{"formula": "Fe₄NiO₈(312̄)", "sg": "C2/m, #12", "case": "from the bulk band edges", "xc": "ML-r²SCAN+U", "ionisation energy [eV]": 6.62}
{"formula": "AsSSe", "sg": "Pm", "case": "(001) surface, from the bulk band edges", "xc": "ML-HSE06", "ionisation energy [eV]": 5.50}
{"formula": "NH4NiPO4", "sg": "Pna21", "case": "(110) surface, from the bulk band edges", "xc": "ML-HSE06", "ionisation energy [eV]": 6.59}
{"formula": "Lu₂O₁₄PdPu₂Se₂(100)", "sg": "P1̄, #2", "case": "from the bulk band edges", "xc": "ML-HSE06", "ionisation energy [eV]": 7.53}
{"formula": "GeMgNa₂O₄(100)", "sg": "I4̄, #82", "case": "from the bulk band edges", "xc": "ML-HSE06", "ionisation energy [eV]": 8.22}
{"formula": "Br₃Pr(021)", "sg": "Cmcm, #63", "case": "from the bulk band edges", "xc": "ML-r²SCAN+rVV10", "remark": "4f levels left out", "ionisation energy [eV]": 7.27}
{"formula": "AcMnO₃(100)", "sg": "P2₁/m, #11", "case": "from the bulk band edges", "xc": "ML-HSE06", "ionisation energy [eV]": 5.33}
{"formula": "Ca₃Se₄Sn(130)", "sg": "C2, #5", "case": "from the bulk band edges", "xc": "ML-r²SCAN", "ionisation energy [eV]": 4.18}